Estimated by a model fitted to DFT

Within surrogate HSE06, Fe on the Al sublattice immediately neighbouring Ti on the Al sublattice in α-Al2O3 (remark: shallow levels aren't counted) is found to have a ε(+1/0) referenced to the valence band edge of 3.55 eV.

Within estimated HSE06, the In_Si substitutional defect immediately neighbouring a single Y atom replacing Si in diamond cubic Si (remark: shallow levels aren't counted) is found to have a E(+1/0) − E_VBM of 0.32 eV.

Within ML-estimated HSE06, H interstitial in the -1 charge state in LaAlO3 in R-3c (rhombohedral) is found to have an energy barrier for diffusion (excluding formation) of 1.02 eV.

The Hf monovacancy and the Cu_i defect on neighbouring sites in monoclinic HfO2 was studied in surrogate HSE06 (remark: shallow levels aren't counted), where its transition level above valence band (+2/+1) equals 0.94 eV.

The nearest-neighbour configuration of the Ga vacancy and K at a site normally held by Ga in β-Ga2O3 was studied in ML-HSE06 (remark: shallow levels aren't counted), where its 0/-1 thermodynamic level below the CBM equals 2.47 eV.

The Si-on-B substitution immediately neighbouring one Na atom in an interstitial position in h-BN in P63/mmc was studied in estimated HSE06, where its charge-conserving binding energy for Si_B(-1) + Na_i(+1) → Si_B–Na_i(0) equals 2.11 eV.

Substitutional Te on the O sublattice diffusing with a O vacancy in charge state -2 in α-quartz SiO2 was studied in ML-predicted r2SCAN, where its migration barrier equals 4.97 eV.

Mg occupying one Si site with the Y-on-Si substitution as its nearest neighbour in β-Si3N4 in P63/m was studied in ML-estimated HSE06 (remark: shallow levels aren't counted), where its transition level below conduction band (+1/0) equals 5.42 eV.